Estimates for ideal, clean interfaces

ZnSe(110) with an ilmenite-type CaSnO₃(011̄2) overlayer by estimated r2SCAN+rVV10 → separation work 0.9 J/m²
BaMoO₄(001) with a Rh₂P(110) overlayer by estimated r2SCAN+rVV10 (remark: this method failed a lab check: work of separation) → separation work 0.8 J/m²